Surrogate-model predictions

crystal; symmetry; case; theory; result
zinc-blende gallium arsenide; F-43m, no. 216; gallium-site strontium complexed with gallium-site magnesium; ML-predicted DFT-HSE06; binding energy (positive if they attract) (Fermi level at the conduction band's bottom) -0.26 eV
zircon-type ZrSiO₄; -; lithium in an interstitial position complexed with silicon-site boron; ML-estimated DFT-HSE06; binding energy (positive if they attract) (B_Si(-1) + Li_i(+1) → B_Si–Li_i(0)) 0.98 eV
monoclinic gallium oxide; -; potassium in an interstitial position complexed with gallium-site nickel; ML-predicted DFT-HSE06; binding energy (positive if they attract) (Ni_Ga(0) + K_i(+1) → Ni_Ga–K_i(+1)) 0.23 eV
rutile tin dioxide; P4₂/mnm, no. 136; antisite tin on the oxygen sublattice complexed with tin-site sodium; ML-predicted DFT-HSE06; binding energy (positive if they attract) (Na_Sn(-2) + Sn_O(+4) → Na_Sn–Sn_O(+2)) 6.2 eV
bixbyite scandium oxide; -; copper interstitial migration, doubly positive; surrogate DFT-r2SCAN; migration barrier 1.33 eV
2H-WSe2; P63/mmc; Zr on W's site next to interstitial O; ML-predicted DFT-HSE06; binding energy (positive if they attract) (Zr_W(-1) + O_i(0) → Zr_W–O_i(-1)) 0.46 eV
2H-WS2; P63/mmc; B on W's site next to Re on W's site; ML-DFT-HSE06; binding energy (positive if they attract) (B_W(-2) + Re_W(+1) → B_W–Re_W(-1)) 0.99 eV
sinoite (disilicon dinitride oxide); -; silicon-site indium complexed with oxygen-site carbon; ML-estimated DFT-HSE06; binding energy (positive if they attract) (C_O(+1) + In_Si(+1) → C_O–In_Si(+2)) 2.54 eV
monoclinic HfO2; P21/c; As on Hf's site next to Mn on Hf's site; ML-estimated DFT-HSE06; binding energy (positive if they attract) (As_Hf(+1) + Mn_Hf(+1) → As_Hf–Mn_Hf(+2)) 0.12 eV
TiO2; I41/amd; Pd migration by the interstitial mechanism, anatase, charge +3; ML-predicted DFT-HSE06; migration barrier 1.29 eV
h-BN; P63/mmc; C on N's site next to interstitial Cl; ML-estimated DFT-HSE06; binding energy (positive if they attract) (C_N(-1) + Cl_i(+1) → C_N–Cl_i(0)) 2.88 eV
zinc-blende ZnTe; -; diffusion of tellurium-site carbon via tellurium vacancies, doubly negative; ML-DFT-r2SCAN; migration barrier 2.19 eV